Q: What does ML-r²SCAN with HSE06 band edges give for Sc5Si3 on β-Ga2O3 (001) (remark: this method failed a lab check)?
A: The barrier height ΦBn is -0.11 eV.

Q: What does ML-HSE06+SOC give for In0.1875Al0.8125As0.625Sb0.375/In0.5Al0.5As on AlAs0.625Sb0.375(110) (remark: this method failed a lab check)?
A: The ΔEv (In0.1875Al0.8125As0.625Sb0.375 relative to In0.5Al0.5As) is 0.34 eV.

Task: estimate the ML-r2SCAN meta-GGA result for Zr5AlPb2 in I4/mcm.
Answer: plasma frequency 2.33 eV

Task: estimate the ML-r2SCAN meta-GGA result for a (1 0 0)-oriented surface of potassium metaborate in No. 33.
Answer: E_surf 0.39 J/m^2

Q: What does ML-r²SCAN+U give for a (1 1 0)-oriented surface of iron(II) niobate in No. 136 (from the bulk band edges)?
A: The ionisation energy is 6.10 eV.

Task: estimate the ML-r2SCAN meta-GGA result for RhCuAuIn in Pmmm.
Answer: intrinsic resistivity at 300 K 7.9 μΩ cm

Task: estimate the ML-r²SCAN+rVV10 result for a (0001)-oriented surface of Sr5Pb3 in No. 193.
Answer: E_surf 0.56 J/m^2

Task: estimate the ML-r2SCAN meta-GGA result for a (1 1 0)-oriented surface of HgMg26O27 in No. 216.
Answer: ionisation energy 5.09 eV